Predictions of a model fitted to DFT for known or invented materials:

Compound, Space group, System, Theory, Remark, Ionisation energy [eV]
CaC2Cl4, Pmna, "(100) surface, from the bulk band edges", ML-hybrid DFT (HSE06), -, 7.92
(110) orthorhombic MgHgTe2 surface, Pmc21, from the bulk band edges, ML-r²SCAN+rVV10, -, 5.57
(11-21) hexagonal Sc3Bi9Te19 surface, P6222, from the bulk band edges, ML-r²SCAN+rVV10, -, 5.04
Mg4AlO2F7, Pm, "(001) surface, from the bulk band edges", ML-hybrid DFT (HSE06), -, 9.18
Pd2ZnBr12, P-1, "(011) surface, from the bulk band edges", ML-r²SCAN+rVV10, -, 6.94
InEu2(CN2)Br3, Fd-3m, "(100) surface, from the bulk band edges", ML-DFT (r2SCAN), -, 3.46
(01-12) rhombohedral BaNb2As2O11 surface, R-3m, from the bulk band edges, ML-hybrid DFT (HSE06), -, 9.52
(130) orthorhombic RaSr2CdO4 surface, Cmcm, from the bulk band edges, ML-DFT (r2SCAN), -, 3.77
Ce6Si4S17, P-1, "(22-1) surface, from the bulk band edges", ML-hybrid DFT (HSE06), -, 6.27
(101) orthorhombic (H3O)CdCl3 surface, Pnma, from the bulk band edges, ML-hybrid DFT (HSE06), -, 8.35
(10-14) rhombohedral ScGaF6 surface, R-3, from the bulk band edges, ML-DFT (r2SCAN), -, 11.40
(11-1) monoclinic Li3VO4 surface, C2/c, from the bulk band edges, ML-hybrid DFT (HSE06), -, 7.43
(11-20) rhombohedral TmScS3 surface, R3c, from the bulk band edges, ML-DFT (r2SCAN), 4f levels left out, 6.55
(130) orthorhombic BaCuScSe3 surface, Cmcm, from the bulk band edges, ML-hybrid DFT (HSE06), -, 4.31
(11-1) monoclinic Cs6Ge2O7 surface, P21/c, from the bulk band edges, ML-DFT (r2SCAN), -, 3.33
Rb2KNaBr4, P2/m, "(001) surface, from the bulk band edges", ML-hybrid DFT (HSE06), -, 6.24
(2-1-16) rhombohedral Li7PS2 surface, R-3, from the bulk band edges, ML-hybrid DFT (HSE06), -, 3.80
Be2ZnWO6, I4/m, "(112) surface, from the bulk band edges", ML-hybrid DFT (HSE06), -, 8.52
(100) orthorhombic RaTa2O6 surface, Pmma, from the bulk band edges, ML-hybrid DFT (HSE06), -, 6.63
(110) monoclinic Ra2Hf3O8 surface, C2/m, from the bulk band edges, ML-hybrid DFT (HSE06), -, 5.85
(100) orthorhombic Rb2VO2F3 surface, Pnma, from the bulk band edges, ML-hybrid DFT (HSE06), -, 6.94
(-111) triclinic YAg3P2Se8 surface, P1, from the bulk band edges, ML-hybrid DFT (HSE06), -, 6.03
(11-1) monoclinic MgAl2TeO6 surface, C2/c, from the bulk band edges, ML-DFT (r2SCAN), -, 6.51
(110) orthorhombic SmTaON2 surface, Fmmm, from the bulk band edges, ML-hybrid DFT (HSE06), 4f levels left out, 5.41